crystal	symmetry	method	remark	result
ordered BaTi0.5Zr0.5Se3	No. 225	ML-r²SCAN+rVV10	-	interband ε_2 at 5 eV 7.16
amorphous Hf62Al30Ca8 oxide	-	ML-r²SCAN+rVV10	a learned potential made the glass	average bond length d_avg 2.063 Å
Hf2ZrMn	No. 123	ML-r2SCAN	-	interband ε_2 at 5 eV 8.8
Pd2Si(10−11) with a RuAl(110) overlayer	-	ML-r²SCAN+rVV10	this method failed a lab check	equilibrium contact angle 80 degrees
BaRh3Ge5	No. 5	ML-r2SCAN	-	cohesive energy (E_coh) 4.76 eV atom⁻¹
junction between Mg0.6875Hg0.3125Se and Hg0.125Cd0.875S0.6875Se0.3125, pseudomorphic on AlSb(001)	-	ML-HSE06 with spin–orbit coupling	-	estimated bandgap of Hg0.3125Mg0.6875Se 1.74 eV
Sc6Co3SiIr6Pd3	No. 65	ML-r2SCAN	-	mean-field critical temperature 605 K
SnSe2(101) surface	No. 72	ML-r²SCAN+rVV10	-	average surface stress (f_xx + f_yy)/2 (positive in tension) 0.06 N/m
BaYMg6	No. 187	ML-r2SCAN	-	estimated band gap with SOC 0.00 eV
MnMg	P4/mmm	ML-r2SCAN	-	interband ε_2 at 1.5 eV 20.3
amorphous Si0.64Al0.23Sr0.13O1.755	-	ML-r²SCAN+rVV10	a learned potential made the glass	average bond length d_avg 1.857 Å
KSc2PaS4	R-3m	ML-r2SCAN	-	mean atomic volume 21.8 Å³/atom